Output of a DFT surrogate (not first-principles results)

With ML-DFT-r2SCAN, we obtain for ZnBeS2 (P3m1) an effective mass of holes of 0.87 m0. Calculations on GaKS2 (C2/c) with ML-r2SCAN+rVV10 yield an effective mass of holes of 1.78 m0. With ML-DFT-r2SCAN, we obtain for RhLuO3 (R3c) an effective mass of holes of 3.18 m0. Calculations on Ag2BaGeTeS3 (P1) with ML-r2SCAN+rVV10 yield an effective mass of holes of 0.44 m0.